Within ML-r2SCAN, W/Cr site exchange in Cr2V5W2 [P-1] (charge: 0) is found to have a formation energy of a pair of neighbouring anti-site defects of -0.1 eV. Cu/Mg site exchange in Cu3MgO9V2 [P2_1/c] (charge: 0) was studied in ML-r2SCAN+U, where its formation energy of a pair of neighbouring anti-site defects equals 0.4 eV. Within ML-r2SCAN, Cu and Cr on each other's sites in CrCu3O6 [Pa-3] (charge: 0) is found to have a formation energy of a pair of neighbouring anti-site defects of 1.5 eV. V/O site exchange in Magnéli phase O15V8 (charge: 0) was studied in ML-r2SCAN, where its formation energy of a pair of neighbouring anti-site defects equals 7.4 eV. Al/Mo site exchange in AlMo4Se8 [F-43m] (charge: 0) was studied in ML-r2SCAN, where its formation energy of a pair of neighbouring anti-site defects equals 2.9 eV. Y/Mo site exchange in MoO12Y6 [R-3] (charge: 0) was studied in ML-r2SCAN, where its formation energy of a pair of neighbouring anti-site defects equals 1.4 eV. Ga/Ni site exchange in Ga3La2Ni5 [Ibam] (charge: 0) was studied in ML-r2SCAN, where its formation energy of a pair of neighbouring anti-site defects equals 0.5 eV. Pd/Sn site exchange in PdScSn [Pnma] (charge: 0) was studied in ML-r2SCAN, where its formation energy of a pair of neighbouring anti-site defects equals 1.5 eV. Within ML-r2SCAN, Co and Nb on each other's sites in NbCoSi [P-62m] (charge: 0) is found to have a formation energy of a pair of neighbouring anti-site defects of 2.6 eV. I and O on each other's sites in Ca4(CO3)I6·H2O [P21/m] (charge: 0) was studied in ML-r2SCAN+rVV10, where its formation energy of a pair of neighbouring anti-site defects equals 4.1 eV. Cu and In on each other's sites in CaCuIn [Pnma] (charge: 0) was studied in ML-r2SCAN, where its formation energy of a pair of neighbouring anti-site defects equals 0.7 eV. Ir/P site exchange in Ir3P4 [Pnma] (charge: 0) was studied in ML-r2SCAN, where its formation energy of a pair of neighbouring anti-site defects equals 3.3 eV. Within ML-r2SCAN, Ga/Ag site exchange in Ag15CoGa14La11 [P6_3/mmc] (charge: 0) is found to have a formation energy of a pair of neighbouring anti-site defects of 0.1 eV. Within ML-r2SCAN, Cu/Ge site exchange in Cu2GeSe6SiZn2 [Pmn2_1] (charge: 0) is found to have a formation energy of a pair of neighbouring anti-site defects of 0.5 eV. Within ML-r2SCAN, Sb and Te on each other's sites in Nb3Sb2Te5 [P42/mnm] (charge: 0) is found to have a formation energy of a pair of neighbouring anti-site defects of 0.6 eV. Within ML-r2SCAN, Sb/Pd site exchange in Pd6Sb2Se [P-62m] (charge: 0) is found to have a formation energy of a pair of neighbouring anti-site defects of 2.0 eV. P and Na on each other's sites in NaLi11GeP6 [Ia-3d] (charge: 0) was studied in ML-r2SCAN+rVV10, where its formation energy of a pair of neighbouring anti-site defects equals 3.0 eV. Rb and Y on each other's sites in Fr2RbYF6 [Fm-3m] (charge: 0) was studied in ML-r2SCAN, where its formation energy of a pair of neighbouring anti-site defects equals 2.3 eV. Sc/Y site exchange in yttrium orthoscandate (YScO3) [P6_3cm] (charge: 0) was studied in ML-r2SCAN, where its formation energy of a pair of neighbouring anti-site defects equals 1.0 eV. Li and O on each other's sites in LiBiO2(OH)2 [R-3c] (charge: 0) was studied in ML-r2SCAN+rVV10, where its formation energy of a pair of neighbouring anti-site defects equals 3.1 eV. Within ML-r2SCAN, Ni/Ir site exchange in IrNi2Ru [I-4m2] (charge: 0) is found to have a formation energy of a pair of neighbouring anti-site defects of -0.2 eV. Within ML-r2SCAN, Zn/Se site exchange in Se4Zn5 [P2_1/c] (charge: 0) is found to have a formation energy of a pair of neighbouring anti-site defects of 3.4 eV. Within ML-r2SCAN, Mg and K on each other's sites in KRb2Mg2Cd4P5 [P21] (charge: 0) is found to have a formation energy of a pair of neighbouring anti-site defects of 1.4 eV. Within ML-r2SCAN, Cd/Sn site exchange in CdNd2Sn2 [P4/mbm] (charge: 0) is found to have a formation energy of a pair of neighbouring anti-site defects of 1.0 eV. Al and Ag on each other's sites in AgAlO2 [R-3m] (charge: 0) was studied in ML-r2SCAN, where its formation energy of a pair of neighbouring anti-site defects equals 7.3 eV. Mg/Sr site exchange in GeMgSr [Pnma] (charge: 0) was studied in ML-r2SCAN, where its formation energy of a pair of neighbouring anti-site defects equals 1.7 eV. Within ML-r2SCAN, Ti/Sc site exchange in Sc2Si4Ti3 [Pnma] (charge: 0) is found to have a formation energy of a pair of neighbouring anti-site defects of 0.7 eV. Within ML-r2SCAN, Ir/Co site exchange in CoIr [Pmma] (charge: 0) is found to have a formation energy of a pair of neighbouring anti-site defects of 0.3 eV. Within ML-r2SCAN, Sn/Si site exchange in ordered TiSn0.25Si1.75 [I2_12_12_1] (charge: 0) is found to have a formation energy of a pair of neighbouring anti-site defects of 0.1 eV. Ge/Si site exchange in Ge4Si2Zr [Pnnm] (charge: 0) was studied in ML-r2SCAN, where its formation energy of a pair of neighbouring anti-site defects equals 0.0 eV. Within ML-r2SCAN, Bi/V site exchange in BiS4V [I4_1/amd] (charge: 0) is found to have a formation energy of a pair of neighbouring anti-site defects of 2.5 eV. B/Ca site exchange in B2Ca2Ge2O9 [P2_1] (charge: 0) was studied in ML-r2SCAN+U, where its formation energy of a pair of neighbouring anti-site defects equals 4.3 eV.